A fitted model's guesses for known or invented materials

| crystal | space group | case | method | remark | result |
|---|---|---|---|---|---|
| GaAs/InAlP (31.25% In) grown on Al0.5Ga0.5As(001) | - | - | ML-HSE06 + spin-orbit coupling | this method failed a lab check | VBO (GaAs relative to In0.3125Al0.6875P) 0.8 eV |
| triclinic Co8Na28K3CsO24(0 1 0) surface | P-1, No. 2 | from the bulk band edges | ML-r2SCAN+U | - | ionization energy 2.5 eV |
| double perovskite tricalcium tungstate(0 1 1) surface | - | - | ML-r2SCAN | - | ionization energy 4.6 eV |
| hexagonal La3Si6As2Ru13 | P6/mmm, No. 191 | - | ML-r2SCAN | - | bare plasma frequency ω_pl 3.1 eV |